Estimated by a model fitted to DFT

When LiF(100)/CaGeN₂(001) is calculated with estimated r²SCAN+rVV10, the work of interfacial separation is 0.66 J m-2.
We ran estimated r²SCAN+rVV10 on SrZn₂P₂(10-11)/UO₃(110) and found that its work of interfacial separation is 0.97 J m-2.